According to ML-r²SCAN, Ti2PbB in Cmcm has an interband ε2 (2 eV) of 20.4.
According to ML-r²SCAN, Ba3HfB3 in P63/m has an interband ε2 (2 eV) of 10.6.
According to ML-r²SCAN, cubic Sr2RhHfO6 in Fm-3m has an interband ε2 (2 eV) of 0.287.
At the ML-r²SCAN level, TiRhAl4Si2 in R-3m shows an interband ε2 (2 eV) of 21.5.
At the ML-r²SCAN+rVV10 level, tetragonal Ni5GaSe2 in I4/mmm shows an interband ε2 (2 eV) of 24.0.
According to ML-r²SCAN, rhombohedral Yb2Pt3Si2 in R3m has an interband ε2 (2 eV) of 16.1.
According to ML-r²SCAN, orthorhombic Sm3Ge2Si2 in Immm has an interband ε2 (2 eV) of 17.9.
According to ML-r²SCAN, RhGe5 in C2/m has an interband ε2 (2 eV) of 26.2.
According to ML-r²SCAN, orthorhombic LaAu5Ge2 in Immm has an interband ε2 (2 eV) of 18.2.
According to ML-r²SCAN, tetragonal TaRhPt2 in P4/mmm has an interband ε2 (2 eV) of 34.4.
According to ML-r²SCAN, BaTi8Zn24Ga3 in Cmmm has an interband ε2 (2 eV) of 20.8.
According to ML-r²SCAN, monoclinic Y2RhSi3 in Cm has an interband ε2 (2 eV) of 19.6.
According to ML-r²SCAN, Nb3O2 in Aem2 has an interband ε2 (2 eV) of 25.1.
According to ML-r²SCAN, monoclinic La2CoGa2 in C2/m has an interband ε2 (2 eV) of 20.7.
According to ML-r²SCAN+rVV10, monoclinic Ba2Sn2Sb2N in C2/m has an interband ε2 (2 eV) of 13.4.
According to ML-r²SCAN, triclinic Pr2ScAlCd in P1 has an interband ε2 (2 eV) of 19.4.
At the ML-r²SCAN level, hexagonal CaYNi3BC2 in P6222 shows an interband ε2 (2 eV) of 15.4.
At the ML-r²SCAN level, orthorhombic HfMnCr6B16 in Cmmm shows an interband ε2 (2 eV) of 20.9.
At the ML-r²SCAN level, cubic Ta3CoN2C in Fd-3m shows an interband ε2 (2 eV) of 21.0.
At the ML-r²SCAN level, tetragonal ZrAuAs2 in P4/nmm shows an interband ε2 (2 eV) of 24.5.
According to ML-r²SCAN, orthorhombic GeVPd in Pmm2 has an interband ε2 (2 eV) of 23.7.
According to ML-r²SCAN, tetragonal MgPdCo3 in P4/nmm has an interband ε2 (2 eV) of 17.2.
At the ML-r²SCAN+rVV10 level, rhombohedral Pd2AuAl in R3m shows an interband ε2 (2 eV) of 11.8.
According to ML-r²SCAN, tetragonal BaPd9Y2 in I41/amd has an interband ε2 (2 eV) of 19.6.
According to ML-r²SCAN, orthorhombic Ba4Ca3Mg3 in Pmma has an interband ε2 (2 eV) of 7.0.
At the ML-r²SCAN level, tetragonal La8Rh5Ag in I-4 shows an interband ε2 (2 eV) of 19.7.
According to ML-r²SCAN, triclinic Ca2Sb4Pt3Au9 in P-1 has an interband ε2 (2 eV) of 19.6.
At the ML-r²SCAN level, hexagonal Rh6AgGa in P-6m2 shows an interband ε2 (2 eV) of 27.9.
According to ML-r²SCAN, trigonal TaNbPdC in P-3m1 has an interband ε2 (2 eV) of 20.3.
According to ML-r²SCAN, trigonal Ba2CaMgNi4Ge4 in P-3m1 has an interband ε2 (2 eV) of 9.8.
At the ML-r²SCAN level, tetragonal Ba2Ag5Ga2 in P4/mmm shows an interband ε2 (2 eV) of 14.3.
At the ML-r²SCAN level, tetragonal PdAuGe in P4/nmm shows an interband ε2 (2 eV) of 16.3.